Rough figures, taken from calculations and perturbed at random.

Property: pairing energy (p-type limit, EF = Ev, isolated defects minus complex); system: the complex formed by hydrogen in an interstitial position and a substitutional phosphorus dopant in cubic diamond (C) (remark: P_C–H_i(+2) is lower with its parts further apart); approximate HSE06 hybrid DFT value: -1.20 eV.
In the approximate r2SCAN meta-GGA description of La migration by the vacancy mechanism in HfO2 (Pca21, polar orthorhombic, on Hf's site, paired with a vacancy of Hf, charge -5) (remark: The r2SCAN search in 96 sites also met a path whose top is at only about 2.7 eV), the upper bound to the energy barrier for migration in three dimensions is 4.4 eV.
Note that the approximate r²SCAN+rVV10 with HSE06 band edges barrier height for electrons going from the bottom layer to the top layer for a vertical Mo0.5W0.5Te2/platinum ditelluride heterostructure of monolayers is about 0.2 eV.
Modelling Cmcm NiB(010) on P-6m2 InSe(0001) (remark: this method failed a lab check: work of separation) with approximate r²SCAN+rVV10, one finds that the separation work is 0.04 J/m^2.
This section concerns Fe migration by the interstitial mechanism in HfSiO4 (I41/amd, zircon-type, charge 0, unpaired electrons: 2), whose upper bound to the energy barrier for migration in three dimensions in approximate r2SCAN meta-GGA is 2.51 eV.
Modelling the complex formed by oxygen in an interstitial position and a substitutional platinum dopant in Si with approximate HSE06 hybrid DFT, one finds that the donor level (0/+1) above Ev is -0.4 eV.
Note that the approximate r2SCAN meta-GGA migration energy barrier E_mig (for transport at least along [1 2 -1]) for V_Ga-mediated Zr_Ga diffusion in GaSb (doubly negative) is about 2.02 eV.
For the complex formed by chromium in an interstitial position and a substitutional tin dopant in Si, the pairing energy (neutral defects, isolated defects minus complex) expected from approximate HSE06 hybrid DFT is about 0.1 eV.
Within approximate HSE06 hybrid DFT, the donor level (0/+1) below Ec for a substitutional silicon impurity at the zirconium site in m-ZrO2 comes to about 4.6 eV.
